Rough figures, taken from calculations and perturbed at random

beta-Si3N4, Ge on Si's site next to Ti on Si's site
functional: approximate HSE06
binding energy (positive if they attract) (Ge_Si(0) + Ti_Si(-1) → Ge_Si–Ti_Si(-1)): 0.08 eV

zinc-blende InP [F-43m], C_P-Mg_In pair
functional: approximate HSE06
remark: the host may rearrange around C_P–Mg_In(+2)
position of the +2/-1 level above the VBM: 0.2 eV

bixbyite In2O3 [Ia-3], magnesium in place of one indium atom paired with a zinc atom occupying an indium site
functional: approximate HSE06
energy released by the reaction Mg_In(0) + Zn_In(0) → Mg_In–Zn_In(0): 1.77 eV

germanium, substitutional arsenic on the germanium sublattice next to an extra, interstitial hydrogen atom
functional: approximate HSE06
binding energy (positive if they attract) (As_Ge(+1) + H_i(-1) → As_Ge–H_i(0)): 1.24 eV